| Formula | Symmetry | System | Functional | Workfunction [eV] |
|---|---|---|---|---|
| Sc4AsTe4 | C2/m, no. 12 | (100) facet | ML-r2SCAN meta-GGA | 4.3 |
| Ga6Se | P-1, no. 2 | (101) facet | ML-r2SCAN meta-GGA | 4.3 |
| VW | Fd-3m | (111) surface | ML-r2SCAN meta-GGA | 3.7 |
| V4SnSiC2 | P-6m2, no. 187 | (0001) facet | ML-r2SCAN meta-GGA | 4.8 |